Estimated by a model fitted to DFT

I4/mmm In(001) on Pm-3m HfIr3(100) | ML-predicted r²SCAN+rVV10 | work of separation: 3.6 J/m²
Immm LiC(011) on Pbam Ca2SnO4(010) | ML-predicted r²SCAN+rVV10 | work of separation: 1.47 J/m²
hexagonal Zr5Al3C(10-10)/tetragonal AgAlSe2(110) stack | ML-predicted r²SCAN+rVV10 (remark: this method failed a lab check: work of separation) | work of separation: 1.81 J/m²
rhombohedral GeSb2Te4(0001)/trigonal HfS2(0001) stack | ML-predicted r²SCAN+rVV10 | work of separation: 0.25 J/m²
hexagonal AlB2(10-11)/cubic CsPbF3(110) stack | ML-predicted r²SCAN+rVV10 (remark: this method failed a lab check: work of separation) | work of separation: 0.78 J/m²
hexagonal Co(10-10)/tetragonal NbAs(103) stack | ML-predicted r²SCAN+rVV10 | work of separation: 2.74 J/m²
P63/mmc MoS2(0001) on Fm-3m RbCl(110) | ML-predicted r²SCAN+rVV10 | work of separation: 0.24 J/m²
Li(110) on Y2Si2O7(111) (thortveitite structure) | ML-predicted r²SCAN+rVV10 (remark: this method failed a lab check: a work of adhesion's change between two substrates) | work of separation: 1.28 J/m²
Pd(111) on Ti2N(110) (anti-rutile structure) | ML-predicted r²SCAN+rVV10 (remark: this method has passed no lab check, and failed one on pairs that react) | work of separation: 4.33 J/m²
monoclinic Ag2SiS3(001)/monoclinic CuNbO3(110) stack | ML-predicted r²SCAN+rVV10 | work of separation: 0.58 J/m²
Re(0001) in contact with TiSi2(010) (C49 type) | ML-predicted r²SCAN+rVV10 (remark: this method has passed no lab check, and failed one on pairs that react) | work of separation: 5.03 J/m²
tetragonal ZrH2(101)/fcc Ni(110) stack | ML-predicted r²SCAN+rVV10 | work of separation: 3.36 J/m²
α-Pt2Si(112)/cubic K2O(110) stack | ML-predicted r²SCAN+rVV10 (remark: this method failed a lab check: work of separation) | work of separation: 1.51 J/m²
cubic BaNbO3(100)/rhombohedral LiRhO2(10-14) stack | ML-predicted r²SCAN+rVV10 (remark: this method failed a lab check: work of separation) | work of separation: 2.71 J/m²
hexagonal TiB2(10-11)/hexagonal ZnO(0001)A stack | ML-predicted r²SCAN+rVV10 (remark: this method failed a lab check: work of separation) | work of separation: 2.55 J/m²
P63/mmc WB2(0001) on R-3 ZnGeO3(0001) | ML-predicted r²SCAN+rVV10 (remark: this method failed a lab check: work of separation) | work of separation: 2.24 J/m²